## B2 ErMg(100)/tetragonal Ba$_{2}$CaWO$_{6}$(110) stack
ML-r2SCAN+rVV10 with HSE06 band edges results
remark: this method failed a lab check; 4f levels left out
electron barrier: 0.2 eV

## hexagonal Ti(10$\bar{1}$1)/X$_{1}$-La$_{2}$SiO$_{5}$(010) stack
ML-r2SCAN+rVV10 with HSE06 band edges results
remark: this method failed a lab check
electron barrier: 1.5 eV

## Cmcm HfTe5(010) on P-4m2 InGaSb2(100) [zincblende (110)]
ML-r2SCAN+rVV10 with HSE06 band edges results
remark: this method failed a lab check
electron barrier: 0.2 eV

## I4/mmm Pt2Si(100) on Pnma CaSc2O4(001)
ML-r2SCAN+rVV10 with HSE06 band edges results
remark: this method failed a lab check
electron barrier: 2.1 eV

## tetragonal Ti$_{5}$Si$_{4}$(100)/tetragonal MgF$_{2}$(110) stack
ML-r2SCAN+rVV10 with HSE06 band edges results
remark: this method failed a lab check
electron barrier: 2.2 eV

## bcc Na(100)/cubic CdF$_{2}$(111) stack, fit 3
ML-r2SCAN+rVV10 with HSE06 band edges results
remark: this method failed a lab check
electron barrier: -0.1 eV

## orthorhombic ZrSi(010)/monoclinic ZrO$_{2}$(110) stack
ML-r2SCAN+rVV10 with HSE06 band edges results
remark: this method failed a lab check
electron barrier: 1.3 eV

## fcc Au(110)/thortveitite-type Lu$_{2}$Si$_{2}$O$_{7}$(110) stack
ML-r2SCAN+rVV10 with HSE06 band edges results
remark: this method failed a lab check
electron barrier: 3.0 eV